Estimates for ideal, clean interfaces

ML-estimated r2SCAN+rVV10 gives P4/nmm Ba2OTe(001) on P213 FeSi(100) a work of interfacial separation of 0.79 J m⁻². ML-estimated r2SCAN+rVV10 predicts that a cubic Cu₃Au (110)/cubic MgS (100) junction (remark: this method failed a lab check: work of separation) has a work of interfacial separation of 1.25 J m⁻². ML-estimated r2SCAN+rVV10 predicts that I4/mcm Zr2Si(101) on P-3m1 ZrSe2(0001) (remark: this method failed a lab check: work of separation) has a work of interfacial separation of 1.49 J m⁻². ML-estimated r2SCAN+rVV10 gives the interface between V (110) and OsO₂ (110) (remark: this method has passed no lab check, and failed one on pairs that react) a work of separation (WoS) of 5.2 J m⁻². ML-estimated r2SCAN+rVV10 predicts that a tetragonal BaNb₇O₉ (001)/rhombohedral Ba₃As₂O₈ (0001) junction (remark: this method failed a lab check: work of separation) has a work of interfacial separation of 0.73 J m⁻². ML-estimated r2SCAN+rVV10 predicts that a MgCu2-type ScNi₂ (111)/cubic Fe (100) junction has a work of interfacial separation of 3.8 J m⁻². ML-estimated r2SCAN+rVV10 gives C2/c LuNbO4(22-1) on Fm-3m HfO2(111) a work of interfacial separation of 2.58 J m⁻². ML-estimated r2SCAN+rVV10 predicts that a tetragonal GeO₂ (100)/tetragonal AgInSe₂ (110) junction has a work of interfacial separation of 0.47 J m⁻². ML-estimated r2SCAN+rVV10 predicts that a cubic CoSi₂ (111)/cubic ScPt (110) junction has a work of interfacial separation of 3.1 J m⁻². ML-estimated r2SCAN+rVV10 predicts that Pnma IrSi(011) on P63mc GaN(11-20) (remark: this method failed a lab check: work of separation) has a work of interfacial separation of 2.22 J m⁻². ML-estimated r2SCAN+rVV10 gives an orthorhombic CaTi₂O₄ (010)/hexagonal Ru (10-10) junction a work of interfacial separation of 2.9 J m⁻². ML-estimated r2SCAN+rVV10 predicts that the interface between Al (111) and WSi₂ (001) (remark: this method has passed no lab check, and failed one on pairs that react) has a work of separation (WoS) of 2.51 J m⁻². ML-estimated r2SCAN+rVV10 predicts that a hexagonal WSe₂ (0001)/rhombohedral Bi₂Se₃ (0001) junction has a work of interfacial separation of 0.28 J m⁻². ML-estimated r2SCAN+rVV10 gives a tetragonal Ca₂ZnN₂ (001)/tetragonal K₂MgH₄ (001) junction a work of interfacial separation of 0.33 J m⁻². ML-estimated r2SCAN+rVV10 predicts that a Cu3Au-type VIr₃ (110)/cubic RuGe (110) junction (remark: this method failed a lab check: work of separation) has a work of interfacial separation of 4.37 J m⁻². ML-estimated r2SCAN+rVV10 gives a rhombohedral SrCN₂ (01-12)/orthorhombic PdSe₂ (001) junction a work of interfacial separation of 0.42 J m⁻². ML-estimated r2SCAN+rVV10 predicts that an orthorhombic Ag₃PSe₄ (110)/monoclinic Ag₂ZnSiO₄ (010) junction has a work of interfacial separation of 0.7 J m⁻². ML-estimated r2SCAN+rVV10 gives a trigonal Cs₂PtC₂ (11-20)/rhombohedral B (01-12) junction a work of interfacial separation of 1.19 J m⁻². ML-estimated r2SCAN+rVV10 gives a hexagonal WC (10-10)/rhombohedral RbDyS₂ (10-14) junction (remark: this method failed a lab check: work of separation) a work of interfacial separation of 1.03 J m⁻². ML-estimated r2SCAN+rVV10 gives P63/mmc Tm(10-11) on I41/amd YVO4(100) (remark: this method failed a lab check: work of separation) a work of interfacial separation of 2.68 J m⁻². ML-estimated r2SCAN+rVV10 predicts that a body-centered cubic Li (100)/tetragonal BaHI (001) junction (remark: this method failed a lab check: work of separation) has a work of interfacial separation of 0.24 J m⁻². ML-estimated r2SCAN+rVV10 gives Fm-3m Rh(100) on P6/mmm LaZn5(11-21) a work of interfacial separation of 4.21 J m⁻². ML-estimated r2SCAN+rVV10 predicts that P63/mmc V2AlC(10-10) on R-3m Bi3Se4(0001) has a work of interfacial separation of 1.27 J m⁻². ML-estimated r2SCAN+rVV10 predicts that P4/mmm MnPt(101) on R-3m RbLaS2(10-14) (remark: this method failed a lab check: work of separation) has a work of interfacial separation of 1.09 J m⁻². ML-estimated r2SCAN+rVV10 predicts that an orthorhombic FeAl₆ (001)/rhombohedral KLaO₂ (0001) junction (remark: this method failed a lab check: work of separation) has a work of interfacial separation of 0.37 J m⁻². ML-estimated r2SCAN+rVV10 gives a body-centered cubic V (110)/orthorhombic NiSi (011) junction a work of interfacial separation of 4.34 J m⁻². ML-estimated r2SCAN+rVV10 gives a hexagonal ScTe (10-10)/NiAs-type RhTe (10-11) junction a work of interfacial separation of 1.13 J m⁻². ML-estimated r2SCAN+rVV10 gives a rutile-type IrO₂ (110)/bcc Cs (100) junction a work of interfacial separation of 1.94 J m⁻². ML-estimated r2SCAN+rVV10 gives Zn(0001) on TaSi2(10−11) (C40 structure) (remark: this method has passed no lab check, and failed one on pairs that react) a work of separation (WoS) of 2.13 J m⁻². ML-estimated r2SCAN+rVV10 predicts that an orthorhombic HfSi₂ (010)/cubic ScSe (100) junction has a work of interfacial separation of 1.85 J m⁻². ML-estimated r2SCAN+rVV10 predicts that an orthorhombic Sc₂Se₃ (001)/tetragonal CdZnTe₂ (100) [zincblende (110)] junction has a work of interfacial separation of 0.38 J m⁻². ML-estimated r2SCAN+rVV10 predicts that a cubic MgPd (111)/orthorhombic BaZnOS (010) junction (remark: this method failed a lab check: work of separation) has a work of interfacial separation of 1.02 J m⁻².